Surrogate-model predictions for materials that may not exist

crystal; symmetry; case; theory; result
MoB2O6; P-1; (001) surface; an ML model of the study of adsorption in HSE06 (starting from r2SCAN's structures); HSE06 adsorption energy of N 3.17 eV
Ba2Pd3PtTl2Mg2; Pm; (11-2) surface; an ML model of the study of adsorption in HSE06 (starting from r2SCAN's structures); HSE06 adsorption energy of H -0.48 eV
BaCuAl2; R3m; (11-20) surface; ML-r2SCAN meta-GGA; r2SCAN-calculated adsorption energy E_ads for OH -2.05 eV
Mo2As3N; Cm; (20-1) surface; ML-BEEF-vdW, on RPBE's structures; N adsorption energy (BEEF-vdW) 0.68 eV
YMg2P6Ir9; Pmmn; (111) surface; ML-r2SCAN meta-GGA; S adsorption energy (r2SCAN) -1.80 eV
Mg2MnIn5B2; P4/mbm; (221) surface; ML-RPBE; adsorption energy of atomic nitrogen at the GGA-RPBE level -0.39 eV
NiMnTe; F-43m; (111) surface; ML-r2SCAN meta-GGA; r2SCAN-calculated adsorption energy E_ads for COOH -1.51 eV
MoPt3As; P4/nmm; (201) surface; ML-RPBE; adsorption energy of atomic carbon at the GGA-RPBE level 2.23 eV
Cr2InC; P6_3/mmc; (0001) surface; ML-r2SCAN meta-GGA; O adsorption energy (r2SCAN) -2.17 eV
Co5Os11; I-4m2; (118) surface; ML-RPBE; adsorption energy of atomic nitrogen at the GGA-RPBE level -0.91 eV
CdAuS2; C2/m; (11-1) surface; ML-r2SCAN meta-GGA; O adsorption energy (r2SCAN) 1.92 eV
Sc5Al2Si8Ir2; P4/nmm; (100) surface; ML-RPBE; adsorption energy of atomic hydrogen at the GGA-RPBE level -0.64 eV
In6YZn2; P4_2/mnm; (110) surface; ML-RPBE; adsorption energy of atomic hydrogen at the GGA-RPBE level 0.11 eV
Sr2HfRh4Al; Cmmm; (221) surface; ML-RPBE; adsorption energy of atomic hydrogen at the GGA-RPBE level -0.74 eV
Hf5Ti5Si2As3; C2/m; (20-1) surface; an ML model of the study of adsorption in HSE06+D4 (starting from r2SCAN's structures); HSE06+D4 adsorption energy of hydrogen -1.44 eV
InAlO3; P6_3/mmc; (10-10) surface; ML-r2SCAN meta-GGA; r2SCAN-calculated adsorption energy E_ads for NH3 -1.27 eV
DyIr3Be2; P6/mmm; (11-26) surface; an ML model of the study of adsorption in HSE06 (starting from r2SCAN's structures); HSE06 adsorption energy of N -1.20 eV
Ti3GaN; Cmcm; (130) surface; an ML model of the study of adsorption in HSE06 (starting from r2SCAN's structures); HSE06 adsorption energy of H -1.29 eV
Be2PoTe; P-4m2; (001) surface; ML-RPBE; adsorption energy of atomic nitrogen at the GGA-RPBE level 1.05 eV
Pd2GaSn3; R-3m; (0001) surface; ML-r2SCAN meta-GGA; F adsorption energy (r2SCAN) -0.36 eV
Pt7Si6; R-3m; (10-14) surface; an ML model of the study of adsorption in HSE06 (starting from r2SCAN's structures); E_ads of H2O (HSE06) -0.75 eV
Fe3IrP8; P2/m; (21-1) surface; ML-r2SCAN meta-GGA; r2SCAN-calculated adsorption energy E_ads for CO -1.58 eV
Sc5Zr2NbP8; R3m; (10-11) surface; an ML model of the study of adsorption in HSE06 (starting from r2SCAN's structures); E_ads of H2O (HSE06) -1.05 eV
MgGa2GeN4; I-42m; (102) surface; ML-r2SCAN meta-GGA; F adsorption energy (r2SCAN) -0.43 eV
Li4SiAg4Sb2S4; I-42m; (001) surface; ML-r2SCAN meta-GGA; r2SCAN-calculated adsorption energy E_ads for OOH 3.65 eV
Ru2ZrAl; P4/mmm; (113) surface; ML-RPBE; adsorption energy of atomic hydrogen at the GGA-RPBE level -0.80 eV
Ce2In8Cu3Ni4Pt2; P1; (001) surface; ML-RPBE; RPBE-calculated adsorption energy E_ads for OH -0.91 eV
Sc5TaIr6; P-3m1; (0001) surface; ML-r2SCAN meta-GGA; N adsorption energy (r2SCAN) -1.24 eV
Sc2Zr2BiSb; I4mm; (001) surface; an ML model of the study of adsorption in HSE06+D4 (starting from r2SCAN's structures); HSE06+D4 adsorption energy of hydrogen -0.07 eV
YCuGa; Pnma; (101) surface; ML-RPBE; RPBE-calculated adsorption energy E_ads for COOH -1.65 eV
TiFeRhGe; F-43m; (110) surface; ML-r2SCAN meta-GGA; r2SCAN-calculated adsorption energy E_ads for NH3 -1.18 eV
HfSe2S; P2_1/m; (100) surface; an ML model of the study of adsorption in HSE06 (starting from r2SCAN+rVV10's structures); E_ads of CO (HSE06) -0.21 eV